Values estimated by a neural network for known or invented materials (not simulated directly):

- hexagonal intermetallic Hf2Nb5WFe11 (space group P-6m2, No. 187): ML-DFT (r2SCAN) maximum local magnetic moment 2.6 Bohr magnetons